Surrogate-model predictions

cubic Yb (110) on top of cubic ScPtSb (110) | ML-estimated r2SCAN+rVV10 (remark: this method failed a lab check: work of separation) | interface separation energy: 2.06 J m⁻²
orthorhombic Zr₂Se (100) on top of marcasite-type NiSb₂ (010) | ML-estimated r2SCAN+rVV10 | interface separation energy: 1.17 J m⁻²
orthorhombic PtGe₂ (110) on top of orthorhombic CaZrO₃ (010) | ML-estimated r2SCAN+rVV10 (remark: this method failed a lab check: work of separation) | interface separation energy: 0.86 J m⁻²
orthorhombic PtSi (011) on top of hexagonal TaS₂ (0001) | ML-estimated r2SCAN+rVV10 | interface separation energy: 1.4 J m⁻²
hexagonal Zn (0001) on top of rhombohedral CdCN₂ (112̄0) | ML-estimated r2SCAN+rVV10 (remark: this method failed a lab check: work of separation) | interface separation energy: 0.77 J m⁻²
tetragonal Mo₃B₂ (110) on top of C11b TaNi₂ (112) | ML-estimated r2SCAN+rVV10 | interface separation energy: 5.63 J m⁻²
face-centered cubic Al (111) on top of rhombohedral RbHoS₂ (0001) | ML-estimated r2SCAN+rVV10 (remark: this method failed a lab check: work of separation) | interface separation energy: 0.21 J m⁻²
R-3c InF3(01-12) on Cmc21 Ge2ON2(100) | ML-estimated r2SCAN+rVV10 | interface separation energy: 2.7 J m⁻²
tetragonal TiAl (101) on top of cubic ThO₂ (110) | ML-estimated r2SCAN+rVV10 (remark: this method failed a lab check: work of separation) | interface separation energy: 1.17 J m⁻²
cubic Nb₃Sn (110) on top of rhombohedral Sr₃P₂O₈ (011̄2) | ML-estimated r2SCAN+rVV10 (remark: this method failed a lab check: work of separation) | interface separation energy: 1.51 J m⁻²
Fm-3m Pd(100) on Fm-3m Pt(110) | ML-estimated r2SCAN+rVV10 | interface separation energy: 3.58 J m⁻²
trigonal CaMg₂N₂ (101̄1) on top of hexagonal BN (0001) | ML-estimated r2SCAN+rVV10 | interface separation energy: 0.32 J m⁻²
Pm-3m SmRh(100) on R-3c ScBO3(10-14) | ML-estimated r2SCAN+rVV10 (remark: this method failed a lab check: work of separation) | interface separation energy: 1.42 J m⁻²
cubic CdS (111)A on top of trigonal BaMg₂Bi₂ (0001) | ML-estimated r2SCAN+rVV10 | interface separation energy: 0.92 J m⁻²
orthorhombic IrGe (001) on top of cubic TiN (100) | ML-estimated r2SCAN+rVV10 | interface separation energy: 1.64 J m⁻²
CuPd(110) on W-ended WC(0001) (tungsten carbide structure) | ML-estimated r2SCAN+rVV10 (remark: this method has passed no lab check, and failed one on pairs that react) | work of interfacial separation per unit area: 4.57 J m⁻²
trigonal SrMg₂Bi₂ (0001) on top of cubic BaZrO₃ (110) | ML-estimated r2SCAN+rVV10 | interface separation energy: 1.02 J m⁻²
monoclinic Y₂Si₂O₇ (010) on top of tetragonal CaO₂ (001) | ML-estimated r2SCAN+rVV10 | interface separation energy: 0.91 J m⁻²
cubic HfW₂ (100) on top of hexagonal MgTe (112̄0) | ML-estimated r2SCAN+rVV10 (remark: this method failed a lab check: work of separation) | interface separation energy: 2.19 J m⁻²
hexagonal Pd₂Ge (112̄1) on top of rhombohedral CaPdF₆ (011̄2) | ML-estimated r2SCAN+rVV10 (remark: this method failed a lab check: work of separation) | interface separation energy: 1.09 J m⁻²
Fm-3m Ag(111) on R-3m KPrO2(0001) | ML-estimated r2SCAN+rVV10 (remark: this method failed a lab check: work of separation) | interface separation energy: 0.43 J m⁻²
cubic ZrO₂ (110) on top of orthorhombic Zn₂SnO₄ (100) [spinel (110)] | ML-estimated r2SCAN+rVV10 | interface separation energy: 1.92 J m⁻²
Nowotny–Juza LiZnN (110) on top of monoclinic MgV₂O₆ (001) | ML-estimated r2SCAN+rVV10 | interface separation energy: 1.51 J m⁻²
PbFCl-type LaSF (001) on top of cubic Rb₃AuO (100) | ML-estimated r2SCAN+rVV10 | interface separation energy: 0.54 J m⁻²
Imma BaAg2(011) on P63/mmc Ru(0001) | ML-estimated r2SCAN+rVV10 | interface separation energy: 2.21 J m⁻²
cubic ScPd₃ (100) on top of tetragonal AlInP₂ (100) [zincblende (110)] | ML-estimated r2SCAN+rVV10 (remark: this method failed a lab check: work of separation) | interface separation energy: 2.44 J m⁻²
monoclinic ScNbO₄ (010) on top of HfO₂ (010) [Pbca] | ML-estimated r2SCAN+rVV10 | interface separation energy: 2.95 J m⁻²
rhombohedral Bi₃Se₄ (0001) on top of hexagonal CuS (0001) | ML-estimated r2SCAN+rVV10 | interface separation energy: 0.57 J m⁻²
orthorhombic Fe₃C (010) on top of cubic PrB₆ (111) | ML-estimated r2SCAN+rVV10 | interface separation energy: 3.15 J m⁻²
Fddd TiSi2(001) on Pm-3m LaMg(110) | ML-estimated r2SCAN+rVV10 | interface separation energy: 2.33 J m⁻²
tetragonal CdSnAs₂ (101) on top of trigonal Te (101̄0) | ML-estimated r2SCAN+rVV10 | interface separation energy: 0.42 J m⁻²
B2 SmRh (110) on top of rhombohedral KErTe₂ (101̄4) | ML-estimated r2SCAN+rVV10 (remark: this method failed a lab check: work of separation) | interface separation energy: 1.15 J m⁻²